Crystal  Space group  Theory  IR intensity summed over all modes [km/mol]
magnesium boron nitride  No. 176  ML-DFT-r2SCAN  6573
CdMnO12P4  No. 15  ML-r²SCAN+U and HSE06  12609
Ge9P6Se20Si3  No. 42  ML-r²SCAN+rVV10 and r²SCAN  5279
BMgO4Y  No. 14  ML-DFT-r2SCAN  5429
Mg4S6Si  No. 9  ML-DFT-r2SCAN  4628
C13H16O2  No. 2  ML-DFT-r2SCAN  6147
Hg2Mg3S9Zn4  No. 131  ML-DFT-r2SCAN  5524
Cs2F12OZr3  No. 166  ML-DFT-r2SCAN  7335
GaMgRhSe4  No. 1  ML-r²SCAN+rVV10 and r²SCAN  1228
B6Ba6CrO18Y  No. 148  ML-r²SCAN+U and HSE06  25574
Ru2SSe3  No. 156  ML-r²SCAN+rVV10 and r²SCAN  1269
BaCa2O8V2  No. 148  ML-DFT-r2SCAN  9524
Cs2RbYCl6  I41/amd  ML-r²SCAN+rVV10 and r²SCAN  1320
CaMgO4S  No. 74  ML-DFT-r2SCAN  4023
F4SeV  No. 14  ML-r²SCAN+U and HSE06  1973
GeNaS4Sc  No. 4  ML-r²SCAN+rVV10 and r²SCAN  2628
Bi2Ra4Te  No. 122  ML-r²SCAN+rVV10 and r²SCAN  837
yttrium indium oxide  No. 194  ML-DFT-r2SCAN  3657
Bi7Sb3Se3Te12  No. 1  ML-r²SCAN+rVV10 and r²SCAN  10930
LuO4SmSn  No. 25  ML-r²SCAN+rVV10 and HSE06  6176
Ca6GeO8  Fm-3m  ML-PBEsol+U  9596
Se2Sr3Te  No. 164  ML-r²SCAN+rVV10 and r²SCAN  1136
F3Fe2Se  No. 38  ML-r²SCAN+U and HSE06  1835
sodium trivanadate  No. 72  ML-DFT-r2SCAN  16029
CrCuGe2Se6  No. 5  ML-r²SCAN+rVV10 and PBEsol+U  1284
GdKO2  No. 166  ML-r²SCAN+rVV10 and PBEsol  2573
Cd2MgS3  No. 36  ML-DFT-r2SCAN  1858
Ba4W3TeO16  P-4  ML-DFT-r2SCAN  15282
CrF6Ru  No. 148  ML-r²SCAN+U and HSE06  3160
LiMg2AgP2  P23  ML-DFT-r2SCAN  3154
CoMgO4Ti  No. 62  ML-r²SCAN+U and HSE06  6493
BiF8Sb  No. 11  ML-DFT-r2SCAN  2778